Read every value below as a machine-learned estimate of what the stated method would give, not as a calculation or measurement. Some random noise has been added.

At the ML-r2SCAN level, the relaxed work of separation for the Au(111)-on-rutile-type IrO2(110) interface carrying F at a dose of 1.3e15 cm^-2 (remark: not checked against measurements) is 1.66 J/m².
In ML-r2SCAN, the relaxed film-substrate work of separation associated with the Au(111)/CeO2(110) (fluorite structure) interface after the addition of an amount of Cr equivalent to 1/3 ML (remark: not checked against measurements) is about 1.88 J/m2.
In this work, the relaxed interfacial work of separation for the Co(0001)-on-X2 oxyorthosilicate-type Y2SiO5(-111) interface carrying H impurities at 1.1e15 cm⁻² (remark: this method failed a lab check: a work of adhesion's change between two substrates) at the ML-r2SCAN+rVV10 level is 1.05 J/m².
Based on ML-r2SCAN, the relaxed film-substrate work of separation for the Au(001)/YF3(111) (β-YF3 structure) boundary decorated with 7.6e14 atoms/cm² of P (remark: not checked against measurements) is estimated at 0.28 J/m2.
The ML-r2SCAN+rVV10 prediction for the interfacial work of separation of the NiAl(110)/N-ended TaN(10-12) (tungsten carbide structure) boundary decorated with H at a dose of 1.1e15 cm^-2 (remark: this method has passed no lab check, and failed one on pairs that react) is 1.2 J/m².
We consider the TiN(001)-on-α-MoB-type MoB(112) interface carrying an amount of S equivalent to 0.39 ML (remark: not checked against measurements), for which the ML-r2SCAN film-substrate work of separation (including relaxation, with the impurity remaining on the surface where it is more stable) is 0.5 J/m².
Entry for Ru(0001) on Zr-ended CaZrO3(010) (orthorhombic perovskite structure) with 0.87 ML of O where the two meet (remark: not checked against measurements): ML-r2SCAN interfacial work of separation (both surfaces relaxed, impurity retained by the one that binds it more strongly) = about 0.3 J/m2.
For reference, the ML-r2SCAN+rVV10 work of separation (relaxed separated slabs minus the joined interface, per unit area, with the impurity on its preferred side) for an interface holding 5.6e14 atoms/cm² of F between Ta(110) and Al2O3(11-20) (corundum structure) (remark: this method failed a lab check: a work of adhesion's change between two substrates) is 2.36 J/m2.
For MgO(001) (rock salt structure) covered first with an amount of F equivalent to 0.30 ML and then with Au(001) (remark: not checked against measurements), the relaxed separation work (lower of the values for leaving the impurity on the film or on the substrate) expected from ML-r2SCAN is 0.8 J/m2.
The table lists the ML-r2SCAN+rVV10 separation energy per unit area (after relaxation, impurity kept on the side that minimizes the energy) for the Al3Sc(111)/Ta2C(0001) (anti-CdI2 structure) stack with N at 11.1 atoms per nm² between the layers (remark: this method has passed no lab check, and failed one on pairs that react) as about 2.9 J/m².
